Output of a DFT surrogate for materials that may not exist:

## Pd(111) deposited on MnP-structured NiSi(011)
ML-r2SCAN+rVV10 results
remark: this method failed a lab check
work of interfacial separation per unit area: 4.0 J m⁻²

## Au(001) on Nb2O5(100) (B-type pentoxide structure)
ML-r2SCAN+rVV10 results
remark: this method failed a lab check
work of interfacial separation per unit area: 0.6 J m⁻²

## Sn(100) deposited on Mo-terminated cubic perovskite-structured SrMoO<sub>3</sub>(001)
ML-r2SCAN+rVV10 results
remark: this method failed a lab check
work of interfacial separation per unit area: 1.2 J m⁻²

## Na(110) deposited on rock salt-structured CaO(001)
ML-r2SCAN+rVV10 results
remark: this method failed a lab check
work of interfacial separation per unit area: 0.3 J m⁻²

## Ni(001) deposited on andalusite-structured Al<sub>2</sub>SiO<sub>5</sub>(101)
ML-r2SCAN+rVV10 results
remark: this method failed a lab check
work of interfacial separation per unit area: 1.1 J m⁻²

## Ta(110) deposited on scheelite-structured HfGeO<sub>4</sub>(001)
ML-r2SCAN+rVV10 results
remark: this method failed a lab check
work of interfacial separation per unit area: 2.9 J m⁻²

## Al(111) deposited on Mo-terminated A15-structured Mo<sub>3</sub>Si(001)
ML-r2SCAN+rVV10 results
remark: this method failed a lab check
work of interfacial separation per unit area: 3.3 J m⁻²

## Ru(0001) deposited on V-terminated cubic perovskite-structured SrVO<sub>3</sub>(001)
ML-r2SCAN+rVV10 results
remark: this method failed a lab check
work of interfacial separation per unit area: 2.3 J m⁻²